Learned estimates of DFT results for real and hypothetical materials:

ML-DFT-HSE06 run on RbGaCl4 [P212121] finished: electronic dielectric constant = 2.53
ML-DFT-r2SCAN run on CuTlSiS4 [No. 166] finished: direction-averaged phonon thermal conductivity of the isotopically pure crystal at room temperature from the Boltzmann transport equation with r2SCAN = 2.19 W m⁻¹ K⁻¹
ML-DFT-HSE06 run on C16H12CdBr2Ag4O2 [No. 15] finished: predicted E_g = 3.14 eV
ML-DFT-r2SCAN run on La2Cu2Tl [No. 148] finished: intrinsic resistivity at 300 K = 117 μΩ·cm
ML-DFT-r2SCAN run on Ni6CuSb [No. 187] finished: bulk modulus B_0 = 192 GPa
ML-r2SCAN+rVV10 with HSE06 band edges run on Rh(111) bonded to Al2O3(01−12) (corundum type) finished: Φ_Bn = 4.49 eV
ML-r2SCAN+rVV10 run on Cs2NaNpBr6 [No. 225] finished: predicted E_g = 1.94 eV
ML-DFT-r2SCAN run on PdAg2 [No. 12], (100) slab finished: surface energy γ = 1.21 J m⁻²
ML-DFT-r2SCAN run on amorphous Y0.38Ga0.34H0.19Si0.09 (1.457 g/cm3) (remark: a learned potential made the glass) finished: zero-frequency dielectric constant = 14.8
ML-DFT-HSE06 run on TaNbO5 [No. 14], Rh_O (remark: further charges may be stable) finished: trap level E_t − E_v (1+/0) = 2.88 eV
an ML model of the study of adsorption in HSE06+D4 (starting from r2SCAN+rVV10's structures) run on Ti3Cr2AgS8 [No. 131], (110) slab finished: E_ads(H) from HSE06+D4 = 0.02 eV
ML-DFT-HSE06 run on Na4TiSe4 [I-4c2] finished: predicted E_g = 3.03 eV